Estimates, from a fitted model

ML-estimated Debye temperature θ_D [K]:
Fe3In2Ge 325
K4NaLuPd2O6 324
Ta2SnC 297
Li6Co7 369
Ir0.3Ru0.7 495
Eu7Ir10 191
Ba0.3Sr0.7Pb3 132
ZrP0.9S1.1 421